# Estimates from a network trained on simulations for real and hypothetical materials

compound  theory  remark  W_sep [J m⁻²]
Cu(100) [Fm-3m] with a CsICl2(01-12) [R-3m] overlayer  ML-r2SCAN+rVV10  this method failed a lab check  1.15
P-4m2 AlGaAs2(001) [zincblende (100)] on P2/c InNbO4(010)  ML-r2SCAN+rVV10  this method failed a lab check  1.12
Sb2Se3(100) [Pnma] with an Ir(100) [Fm-3m] overlayer  ML-r2SCAN+rVV10  this method failed a lab check  2.64
CaCd2As2(0001) [P-3m1] with a LiPd(10-10) [P-6m2] overlayer  ML-r2SCAN+rVV10  this method failed a lab check  1.78
Te(10-10) [P3_121] with an AlAs(110) [F-43m] overlayer  ML-r2SCAN+rVV10  this method failed a lab check  0.47
MgB7(010) [Imma] with a NaBr(100) [Fm-3m] overlayer  ML-r2SCAN+rVV10  this method failed a lab check  0.53
SiO2(100) [I-42d] with a Ti2C(100) [Fd-3m] overlayer, fit 3  ML-r2SCAN+rVV10  this method failed a lab check  2.85
Ga(100) [Fm-3m] with a MgO(100) [Fm-3m] overlayer  ML-r2SCAN+rVV10  this method failed a lab check  0.52